The following values are all machine-learning estimates of the named functional's results, rather than calculations or measurements. Some random noise has been added.

Based on ML-estimated r2SCAN meta-GGA, the segregation energy (dopant energy at the best interface site minus that inside the semiconductor) for one Na atom in an interstitial position at the junction of Ti2Pd3 and SiGe(001) (remark: an idealized interface) is estimated at -1.1 eV.
Question: For one B atom in place of a host Si atom at the buried interface of WB-covered Si(001) (remark: an idealized interface), what is the segregation energy in ML-estimated r2SCAN meta-GGA? Answer: -0.47 eV.
Within ML-estimated r2SCAN meta-GGA, the interface segregation energy (lowest-energy interface site minus semiconductor bulk site) for an extra C atom between lattice sites at the interface that SiGe(001) forms with Ti2In5 (remark: an idealized interface) comes to about -2.8 eV.
What does ML-estimated r2SCAN meta-GGA give for the energy of segregation (dopant at the optimal interface site minus dopant in the semiconductor) of one Pt atom in an interstitial position in the interfacial region of Yb/SiGe(110) (remark: an idealized interface)? -3.6 eV.
For a single Te atom replacing Si where WSi2 meets Si(001) (remark: an idealized interface), the segregation energy expected from ML-estimated r2SCAN meta-GGA is -1.90 eV.
The ML-estimated r2SCAN meta-GGA number for the dopant segregation energy (positive if the dopant prefers the semiconductor interior to every interface site) of an extra Ru atom between lattice sites at the buried interface of Sr5Ge3-covered Si(110) (remark: an idealized interface) is about -2.6 eV.
Q: What is the ML-estimated r2SCAN meta-GGA interfacial dopant segregation energy for the B_i defect at an interface site in the Y2C/Si(001) stack (remark: an idealized interface)? A: -4.2 eV.
With the ML-estimated r2SCAN meta-GGA functional, the best-site segregation energy for Cu at an interstitial site at the boundary between Si(001) and a film of RhGe (remark: an idealized interface) works out to about -1.0 eV.
The predicted bulk-to-interface segregation energy for an extra vanadium atom between lattice sites at the Si(110) face beneath a layer of V3Ge (relaxed from COD 1538974) (remark: an idealized interface), using ML-estimated r2SCAN meta-GGA, is about -2.71 eV.
Note that the ML-estimated r2SCAN meta-GGA best-site segregation energy (interface minus semiconductor interior) for the Si0.9Ge0.1O2/Si(001) interface with S occupying one Si site (remark: an idealized interface; a learned potential made the glass) is about -3.10 eV.
Evaluating the best-site segregation energy (interface minus semiconductor interior) for Mg on the Ge sublattice at the buried interface of Ni2P-covered Ge(111) (remark: an idealized interface) with ML-estimated r2SCAN meta-GGA gives -1.8 eV.
Modelling one Na atom in an interstitial position at the junction of Cu (fcc) and Si(001) (remark: an idealized interface) with ML-estimated r2SCAN meta-GGA, one finds that the interface segregation energy is about -1.4 eV.
